LuOF (lutetium oxyfluoride) (P4/nmm) was studied in ML-DFT (r2SCAN), where its electron effective mass equals 0.50 electron masses. Within ML-DFT (r2SCAN), the (010) surface of Hf6MnSe2 (Fmm2) is found to have a surface energy of 1.34 J/m². Hf2RhAg (C2/m) was studied in ML-DFT (r2SCAN), where its plasma frequency equals 3.14 eV. Within ML-DFT (r2SCAN), the Al3Co–ZrO2 interface (remark: a learned potential made the glass) is found to have a unrelaxed work of separation of 1.88 J/m². Within ML-hybrid DFT (HSE06), Ga9O3P7 (R3m) is found to have a predicted band gap of 1.25 eV. Ta2B3Au (P4/mmm) was studied in ML-DFT (r2SCAN), where its shear modulus equals 111 GPa. TmAu (111) (Pm-3m)/CuAu3 (111) (Pm-3m) was studied in ML-r2SCAN+rVV10 (remark: this method failed a lab check), where its work of separation equals 2.86 J/m². amorphous Si54Ba31Nb15 oxide was studied in ML-r2SCAN+rVV10 (remark: a learned potential made the glass), where its Young's modulus equals 54 GPa.